Surrogate-model predictions for materials that may not exist (not simulated directly):

Task: estimate the ML-r²SCAN, against HSE06's band edges result for Agᵢ in ordered Hf₀.₅Ti₀.₅O₂ [No. 13].
Answer: depth of the defect's deepest level from the nearer band edge 1.7 eV